(221) Be3 O2 Se1 surface (Cc, No. 9)
functional: ML-r²SCAN+rVV10
surface energy: 1.03 J/m2

(0001) Al3 Cs1 Te4 surface (R-3m, No. 166)
functional: ML-r²SCAN
surface energy: 0.16 J/m2

FeCu2Al7 (P4/mnc), (112) surface
functional: ML-r²SCAN
surface energy: 1.49 J/m2

(011) Fe3 Ge3 Mo1 surface (Pnma, No. 62)
functional: ML-r²SCAN
surface energy: 1.34 J/m2